{"formula": "ordered Mg₀.₇₅Hg₀.₂₅S", "sg": "P4̄3m", "case": "Al_{Mg}", "xc": "ML-HSE06", "remark": "further charges may be stable", "(0/1+) defect level below the bottom of the conduction band [eV]": 0.03}